# Approximate values from a learned model for possibly hypothetical materials (not simulated directly)

- BrLuO in P4/nmm, 300 K: ML-r2SCAN+rVV10 tunnelling percent of conductivity 2.1
- F₃NRh in Pm3̄m: ML-r²SCAN Debye temperature of the mean phonon frequency 620 K